Properties predicted by machine learning for materials that may not exist (not first-principles results).

* Sr-Mn-In compound SrMn4In8 (I4/mmm): ML-r2SCAN plasma frequency 3.2 eV
* Cr-Ga-Pd-Pt compound Cr2Ga4Pd18Pt3 (P1): ML-r2SCAN plasma frequency 2.4 eV
* KSrNb2O6 (Cm): ML-r2SCAN plasma frequency 3.7 eV
* chromium cobalt arsenide CrCo3As4 (Pm): ML-r2SCAN plasma frequency 2.4 eV
* Ba-Pd-In-Al compound BaPdInAl (R3m): ML-r2SCAN plasma frequency 4.4 eV
* Ce-Sn-In compound Ce5Sn2In (I4/mcm): ML-r2SCAN plasma frequency 1.4 eV
* Y6Si2PTe3 (C2/m): ML-r2SCAN+rVV10 plasma frequency 3.0 eV
* calcium iridium zinc germanide Ca2IrZn3Ge4 (P-4m2): ML-r2SCAN plasma frequency 4.9 eV
* La-Rh-Al compound La4RhAl (C2/c): ML-r2SCAN plasma frequency 2.2 eV
* HfZr8ScCu8Au2 (Cmmm): ML-r2SCAN plasma frequency 2.9 eV
* Nb-Ta-Mo compound NbTa6Mo2 (C2/m): ML-r2SCAN plasma frequency 6.0 eV
* Mg-Hf-Mn compound MgHfMn2 (P3): ML-r2SCAN plasma frequency 1.7 eV
* Ta2GaC (R3m): ML-r2SCAN, from the Fermi surface mean plasma energy ħω_p 5.2 eV
* Ti-Pd-Pt compound TiPd6Pt5 (Immm): ML-r2SCAN plasma frequency 4.1 eV
* platinum boride Pt5B2 (C2/m): ML-r2SCAN plasma frequency 5.4 eV
* MnCo2B14Mo4Ru3 (P21/m): ML-r2SCAN plasma frequency 2.7 eV
* Co-Al-Sn compound Co5Al2Sn (I4/mmm): ML-r2SCAN plasma frequency 4.7 eV
* Be2Ni2AgOs2Pd (P4mm): ML-r2SCAN plasma frequency 4.3 eV
* Sc14Zn7Cu35B17Ir2 (Cc): ML-r2SCAN plasma frequency 2.3 eV
* Ca2Hf3InGa7Pt15 (Amm2): ML-r2SCAN plasma frequency 3.3 eV
* Ti-Pt-Au compound TiPtAu (Pnma): ML-r2SCAN plasma frequency 3.2 eV
* copper phosphide Cu8P (I4/mmm): ML-r2SCAN, from the Fermi surface mean plasma energy ħω_p 5.9 eV
* zirconium palladium carbide Zr11PdC8 (P63/mmc): ML-r2SCAN plasma frequency 2.3 eV
* strontium nickel arsenide SrNi2As2 (P-3m1): ML-r2SCAN plasma frequency 4.4 eV